These calculated values have been blurred a little, so none is exact

compound  case  functional  remark  result
monoclinic ZrO2  interstitial F atom paired with substitutional C on the O site at nearest-neighbour distance  approximate HSE06  C_O–F_i can rearrange into a lower defect; F_i can rearrange into a lower defect  binding energy (positive if they attract) (C_O(-2) + F_i(-1) → C_O–F_i(-3)) -0.26 eV
monoclinic HfO2  Zr replacing a Hf atom beside C on the O site  approximate HSE06  -  defect-pair binding energy for C_O(+4) + Zr_Hf(0) → C_O–Zr_Hf(+4) 0.07 eV
α-SnO  complex of Y at a Sn site and a Sn vacancy  approximate HSE06  -  binding energy (positive if they attract) (Fermi level at the valence band's top) 0.56 eV
silicon  interstitial C next to interstitial O  approximate HSE06  -  binding energy at E_F = the conduction band's bottom 1.1 eV